Estimates for ideal, clean interfaces

Fm-3m KBr(110) on P2/c ZnWO4(010) by estimated r²SCAN+rVV10 → work of separation (WoS) 0.41 J/m2
Pm-3n V3Sb(100) on Pm-3m LiTl(100) by estimated r²SCAN+rVV10 → work of separation (WoS) 2.2 J/m2
Pnnm RuSb2(101) on I4/mmm Ba3In2O6(001) by estimated r²SCAN+rVV10 → work of separation (WoS) 0.86 J/m2
R-3m RbLuSe2(0001) on top of Fm-3m K2SnCl6(111) by estimated r²SCAN+rVV10 → work of separation (WoS) 0.3 J/m2
Pnma LaYO3(100) on top of Pna2_1 BiInO3(010) by estimated r²SCAN+rVV10 → work of separation (WoS) 2.16 J/m2
P6/mmm TaB2(0001) on top of Ibam Ti6Ge5(110) by estimated r²SCAN+rVV10 → work of separation (WoS) 4.67 J/m2
P-3m1 Co2AlSi2(0001) on top of Cmcm La3TaO7(110) by estimated r²SCAN+rVV10 (remark: this method failed a lab check: work of separation) → work of separation (WoS) 1.54 J/m2
Amm2 BaTiO3(100) on top of Fm-3m GeTe(100) by estimated r²SCAN+rVV10 → work of separation (WoS) 0.91 J/m2
P42/mmc PtS(101) on P213 OsSi(100) by estimated r²SCAN+rVV10 → work of separation (WoS) 2.3 J/m2
I4_1/amd MoB(001) on top of Cmcm ZrGe2(021) by estimated r²SCAN+rVV10 → work of separation (WoS) 2.48 J/m2
P-3m1 Ta2C(01-11) on top of C2/m CoGe(100) by estimated r²SCAN+rVV10 → work of separation (WoS) 3.87 J/m2
Pm-3m MgAu(111) on F-43m GaAs(110) by estimated r²SCAN+rVV10 (remark: this method failed a lab check: work of separation) → work of separation (WoS) 1.12 J/m2